According to ML-r2SCAN meta-GGA, a neutral vacant oxygen site in monoclinic AcBe3O9Y3 (space group C2/c) (at the O-rich extreme) has a defect formation energy of 6.8 eV.
According to ML-r2SCAN meta-GGA, a neutral vacant germanium site in orthorhombic GeSi3Sr4 (space group Pmm2) (at the Ge-rich extreme) has a defect formation energy of 2.2 eV.
At the ML-r2SCAN+rVV10 level, a neutral Te vacancy in Cs5InTe3 (space group P-3m1) (Te-rich) shows a defect formation energy of 3.5 eV.
At the ML-r2SCAN+rVV10 level, a neutral In vacancy in KInPaCl6 (space group P-31c) (In-rich) shows a defect formation energy of 0.7 eV.